These calculated values have been blurred a little, so none is exact

Ca on Hf's site next to La on Hf's site in baddeleyite-type HfO2 was studied in approximate HSE06 (remark: the host may rearrange around Ca_Hf–La_Hf(0); the host may rearrange around Ca_Hf(0)), where its binding energy for all-neutral constituents equals 1.16 eV. Within approximate HSE06, a scandium atom occupying a silicon site beside beryllium in place of one silicon atom in 4H-SiC (remark: Be_Si–Sc_Si can rearrange into a lower defect) is found to have a binding energy for Be_Si(-2) + Sc_Si(-1) → Be_Si–Sc_Si(-3) of -0.24 eV. An Al_La substitution next to substitutional fluorine on the oxygen sublattice in A-La2O3 was studied in approximate HSE06, where its equilibrium binding energy at mid-gap equals 0.02 eV. Hf substituting for Ge immediately neighbouring the O monovacancy in quartz-type GeO2 was studied in approximate HSE06, where its neutral complex dissociation energy equals -0.43 eV. A nearest-neighbor pair of Zn on the Al site and substitutional Hf on the Al sublattice in wurtzite AlN was studied in approximate HSE06, where its binding energy at E_F = the valence band's top equals 0.18 eV. A complex of substitutional Al on the Zr sublattice and a Mg atom occupying a Zr site in monoclinic ZrO2 was studied in approximate HSE06 (remark: the host may rearrange around Al_Zr–Mg_Zr(+2); the host may rearrange around Al_Zr(+1); the host may rearrange around Mg_Zr(+1)), where its binding energy of the pair in charge state +2 equals 0.68 eV. Within approximate HSE06, a Na_Ca substitution paired with an Y_Ca substitution in fluorite CaF2 (remark: the host may rearrange around Na_Ca–Y_Ca(-2)) is found to have a transition level for 0/-2 relative to the VBM of 9.57 eV. Within approximate r2SCAN, vacancy-mediated tantalum diffusion in Ru in P63/mmc (hcp, on Ru's site, paired with a vacancy of Ru) is found to have a migration barrier (in all three dimensions) of 2.62 eV. Within approximate HSE06, one Hf atom in place of a host Si atom paired with the P-on-Si substitution at nearest-neighbour distance in low quartz (SiO2) is found to have a neutral binding energy of 0.94 eV. Germanium substituting for silicon paired with a vacancy on the silicon site in diamond cubic Si was studied in approximate HSE06, where its binding energy with pair and constituents neutral equals 0.32 eV. Within approximate HSE06, substitutional C on the S sublattice paired with Nb in place of one W atom in 2H-WS2 in P63/mmc is found to have a binding energy of the -1 complex of -0.06 eV. A complex of Y occupying one Hf site and the O vacancy at nearest-neighbour separation in Hf0.5Zr0.5O2 in hafnia's polar orthorhombic form, with Hf and Zr in alternate (001) planes was studied in approximate HSE06, where its complex binding energy for total charge -1 equals -0.06 eV. W on In's site next to interstitial H in bixbyite In2O3 in Ia-3 was studied in approximate HSE06, where its +4/+3 ionization level above the VBM equals 1.47 eV. Mn migration by the interstitial mechanism in ZnSe in F-43m (zinc-blende, charge +1, unpaired electrons: 4) was studied in approximate r2SCAN, where its long-range migration barrier (in all three dimensions) equals 0.3 eV. A nearest-neighbor pair of a V_Mg vacancy and a Sc_Mg substitution in MgO in Fm-3m was studied in approximate HSE06, where its binding energy (positive if they attract) (Sc_Mg(+1) + v_Mg(-1) → Sc_Mg–v_Mg(0)) equals 0.97 eV. Within approximate HSE06, substitutional carbon on the boron sublattice in hexagonal BN is found to have a (+1/0) level measured from the valence band maximum of 3.68 eV. Within approximate HSE06, a nearest-neighbor pair of a missing Ga atom and Ca in place of one Ga atom in wurtzite GaN (remark: the host may rearrange around Ca_Ga–v_Ga(0); the host may rearrange around Ca_Ga–v_Ga(-1); Ca_Ga–v_Ga can rearrange into a lower defect) is found to have a 0/-1 thermodynamic level (from VBM) of 1.7 eV. Within approximate r2SCAN, diffusion of Au-site vanadium via Au vacancies in fcc gold in Fm-3m is found to have a migration barrier (in all three dimensions) of 0.77 eV. Si occupying one Al site directly beside interstitial H in zinc-blende AlAs in F-43m was studied in approximate HSE06, where its binding energy (positive if they attract) (between neutral defects) equals 2.52 eV. Ge on Y's site next to a vacancy of O in C-type Y2O3 was studied in approximate HSE06, where its binding energy of the pair in charge state +3 equals 0.21 eV. Within approximate HSE06, a vacant carbon site beside a vacancy on the carbon site in diamond is found to have a (+2/+1) level measured from the valence band maximum of 0.66 eV. Ti on the Mo site in bulk 2H-MoS2 was studied in approximate HSE06, where its transition level above valence band (-1/-2) equals -0.07 eV. Within approximate HSE06, the S_O-V_O pair in wurtzite ZnO in P63mc is found to have a binding energy evaluated at mid-gap of -0.07 eV. Within approximate HSE06, a nearest-neighbor pair of a H_i interstitial and an Y atom occupying an Al site in α-Al2O3 in R-3c is found to have a binding energy for Y_Al(0) + H_i(+1) → Y_Al–H_i(+1) of 0.08 eV. Ga on Zn's site next to a vacancy of O in crystalline InGaZnO4, with Ga and Zn ordered in rows was studied in approximate HSE06, where its +3/+1 charge-state transition energy above the VBM equals 1.93 eV. Within approximate r2SCAN, Ti(i)(+2) in garnet Y3Al5O12 (unpaired electrons: 2) is found to have a diffusion barrier (in all three dimensions) of 0.94 eV. Within approximate HSE06, S on O's site next to Zr on Ga's site in β-Ga2O3 (remark: S_O–Zr_Ga(+5) may not be converged; the host may rearrange around S_O–Zr_Ga(+5)) is found to have a (+5/+3) level measured from the valence band maximum of 1.23 eV. The C_Si-P_Ge pair in SiGe, ordered as zinc blende (the real alloy is random) was studied in approximate HSE06 (remark: C_Si–P_Ge(-1) can rearrange into a lower defect; C_Si(0) can rearrange into a lower defect), where its defect-pair binding energy for C_Si(0) + P_Ge(+1) + 2 e⁻ → C_Si–P_Ge(-1) equals 0.24 eV. S on interstitial sites carrying total charge -2 in LaAlO3 in R-3c (rhombohedral) was studied in approximate r2SCAN, where its migration barrier (in all three dimensions) equals 2.61 eV. The Al_Ge-In_Ge pair in germanium was studied in approximate HSE06, where its binding energy of the -2 complex equals -0.23 eV. Interstitial Al atoms carrying total charge +3 in Cu2O (cuprite) was studied in approximate r2SCAN (remark: r2SCAN's barrier changed by +0.39 eV from the smaller supercell to the larger, so it may not be converged in the cell's size; The lowest form's or the saddle's largest moves, in the smaller cell and then in HSE06, add up to over 0.8 Å, so HSE06's value is less sure), where its migration energy (in all three dimensions) equals 0.93 eV. A complex of an O_P substitution and substitutional Si on the Ga sublattice in cubic GaP was studied in approximate HSE06 (remark: O_P–Si_Ga(-2) has rearranged away from the named sites), where its 0/-2 ionization level above the VBM equals 1.65 eV.